formula & space group & case & theory & remark & result \\
\hline
LiVO(PO4)·2H2O & Cmce & - & ML-HSE06 hybrid DFT & - & estimated band-gap energy 3.93 eV \\
Ni2AgH12Pt2F5 & P-1 & T = 300 K & ML-r2SCAN+rVV10 & - & isotope-pure lattice thermal conductivity (LTC) 1.40 W m⁻¹ K⁻¹ \\
Bi3Cu/a-SiO2 gate stack & - & - & ML-r2SCAN meta-GGA & a learned potential made the glass; this method failed a lab check & effective gate work function φm,eff 4.09 eV \\
CdGeAs2(101) on a rhombohedral Al2O3(01-12) substrate & - & - & ML-r2SCAN+rVV10 & this method failed a lab check & interfacial work of separation 0.55 J/m2 \\
ScTi3P2O3N & P-4 & - & ML-r2SCAN meta-GGA & - & enthalpy of formation -2.31 eV/atom \\
Ba0.5Sr0.5Hf0.5Sn0.5O3–KNbO3 heterointerface on PbSnO3(001) & - & - & an ML model of a dielectric-dependent hybrid with spin–orbit coupling & this method failed a lab check & CBO (KNbO3 relative to Ba0.5Sr0.5Hf0.5Sn0.5O3) -3.31 eV \\
Ga3InP4 & I-42m & - & ML-r2SCAN meta-GGA & - & average linear thermal expansion coefficient at 300 K 5.4 ppm/°C \\
SrHfO3–AgTa0.5Nb0.5O3 heterointerface on KTaO3(001) & - & - & an ML model of a dielectric-dependent hybrid with spin–orbit coupling & this method failed a lab check & VBO (SrHfO3 relative to AgTa0.5Nb0.5O3) -1.10 eV \\
CrB(010) on a BaSnO3(110) substrate & - & - & ML-r2SCAN+rVV10 & this method failed a lab check & interfacial work of separation 2.64 J/m2 \\
face-centered cubic zirconium & - & isolated B solute atom & ML-r2SCAN meta-GGA & - & impurity solution energy relative to its pure element 0.13 eV \\
chalcopyrite silver indium telluride & - & magnesium atom occupying an indium lattice site (Mg_In) & ML-HSE06 hybrid DFT & further charges may be stable & acceptor ionization energy (0/1−) 0.05 eV \\
N14H14Cl4O & P-1 & - & ML-HSE06 hybrid DFT & - & estimated band-gap energy 4.39 eV \\